| compound | symmetry | system | functional | remark | result |
|---|---|---|---|---|---|
| crystalline HfTiC2 electrode on amorphous ZrO2, interfacial oxygen 4.5 nm⁻² | - | - | ML-r2SCAN meta-GGA | a learned potential made the glass; this method failed a lab check | effective gate work function φ_m,eff 3.50 eV |
| junction between InP and Hg0.5Zn0.5S0.3125Se0.6875 on InP(110) | - | - | ML-HSE06 with spin–orbit coupling | this method failed a lab check | conduction band offset E_c(Hg0.5Zn0.5S0.3125Se0.6875) − E_c(InP) -0.60 eV |
| Al3 N1 S3 | R-3m | nitrogen vacancy (VN) | ML-DD-RSH-CAM | further charges may be stable | (+1/0) level relative to the valence band maximum 3.31 eV |
| BaSr8As6 | R-3 | La on Ba's site | ML-HSE06 hybrid DFT | further charges may be stable | (+1/0) level relative to the valence band maximum 1.53 eV |
| Hg30 S8 Se24 Sn1 | P-43m | - | ML-r2SCAN+rVV10 | - | modulus of rigidity 12.5 GPa |
| NaAl5O2N4 | Pmc21 | - | ML-r2SCAN meta-GGA | - | estimated bandgap 4.17 eV |
| amorphous titanium-indium-germanium (36 at.% Ti, 4 at.% In and 60 at.% Ge) | - | - | ML-r2SCAN with HSE06's shift | a learned potential made the glass; this method failed a lab check | estimated Tauc bandgap E_g 2.02 eV |
| Li2PbSiO4 | Pmn21 | (010) surface | ML-r2SCAN meta-GGA | - | ionization energy 5.71 eV |
| Ba1 Ge1 O8 P2 | C2/m | substitutional palladium on the germanium site (PdGe) | ML-HSE06 hybrid DFT | further charges may be stable | (0/−1) level relative to the valence band maximum 2.30 eV |
| Br40 Ca21 S4 Tl2 | I4/mmm | - | ML-r2SCAN+rVV10 | - | hole eff. mass 4.2 m0 |
| Mg1 N1 P1 Si1 | P-1 | nitrogen vacancy (VN), growth conditions most conducive to defect formation | ML-r2SCAN with HSE06 band edges | further charges may be stable | energy of defect formation with the Fermi level at the gap centre 1.86 eV |
| GaAl3O6 | R-3 | interstitial H | an ML model of the study of a defect (r2SCAN, against HSE06's band edges) | further charges may be stable | defect formation energy at mid-gap under the most favorable growth conditions 1.71 eV |
| CaSc2O4 | Fd-3m | - | ML-r2SCAN+U | - | hole eff. mass 2.22 m0 |
| junction between In0.8125Ga0.1875As0.75Sb0.25 and GaSb on In0.875Al0.125As(001) | - | - | ML-HSE06 with spin–orbit coupling | this method failed a lab check | valence band offset E_v(In0.8125Ga0.1875As0.75Sb0.25) − E_v(GaSb) -0.36 eV |
| Ge2 Pd1 Pt1 | R-3c | (10-14) surface | an ML model of the study of adsorption in HSE06 (starting from r2SCAN's structures) | - | HSE06-calculated hydrogen adsorption energy ΔE_H -0.13 eV |
| Ti2Ir2BiAs | Pm | S on As's site | ML-r2SCAN with HSE06 band edges | further charges may be stable | (+1/0) level relative to the valence band maximum 1.17 eV |